Surrogate-model predictions

crystal & method & remark & work of separation [J/m²] \\
\hline
V(110) on TaN-ended Ta2N(10−11) (ε-Fe2N structure) & ML-estimated r2SCAN+rVV10 & this method has passed no lab check, and failed one on pairs that react & 4.2 \\
Zr(0001)/NaCl(110) stack & ML-estimated r2SCAN+rVV10 & this method failed a lab check: a work of adhesion's change between two substrates & 0.9 \\
Cmcm CrB(010) on Fm-3m TaC(100) & ML-estimated r2SCAN+rVV10 & - & 3.8 \\
cubic MgAu(100)/cubic Si(111) stack & ML-estimated r2SCAN+rVV10 & this method failed a lab check: work of separation & 2.4 \\
cubic Pd$_{3}$Sn(111)/tetragonal InBi(102) stack & ML-estimated r2SCAN+rVV10 & - & 1.6 \\
P-6m2 WC(10-11) on Pnma SnS(100) & ML-estimated r2SCAN+rVV10 & this method failed a lab check: work of separation & 2.3 \\
cubic MgAl$_{2}$O$_{4}$(100)/cubic CoAl$_{2}$O$_{4}$(100) stack & ML-estimated r2SCAN+rVV10 & - & 6.1 \\
B2 HoHg(100)/cubic LaAlO$_{3}$(110) stack & ML-estimated r2SCAN+rVV10 & this method failed a lab check: work of separation & 2.1 \\
cubic CuBr(110)/α-SrTa$_{2}$O$_{6}$(001) stack & ML-estimated r2SCAN+rVV10 & - & 0.3 \\
La(001)/Y-terminated YB$_{2}$(11−21) stack & ML-estimated r2SCAN+rVV10 & this method has passed no lab check, and failed one on pairs that react & 1.7 \\
cubic LaPt$_{2}$(110)/cubic Ir(110) stack & ML-estimated r2SCAN+rVV10 & - & 4.6 \\
hexagonal Ti$_{2}$GaC(0001)/C54 RuAl$_{2}$(001) stack & ML-estimated r2SCAN+rVV10 & this method failed a lab check: work of separation & 4.3 \\
Cmcm ScGe2(010) on F-43m GaAs(110) & ML-estimated r2SCAN+rVV10 & this method failed a lab check: work of separation & 1.5 \\
tetragonal BiOI(001)/tetragonal SnF$_{4}$(001) stack & ML-estimated r2SCAN+rVV10 & - & 0.2 \\
tetragonal PbTiO$_{3}$(100)/tetragonal TeO$_{2}$(100) stack & ML-estimated r2SCAN+rVV10 & - & 1.1 \\
TiSi$_{2}$(010) [Fddd]/cubic CoSi$_{2}$(111) stack & ML-estimated r2SCAN+rVV10 & - & 2.7 \\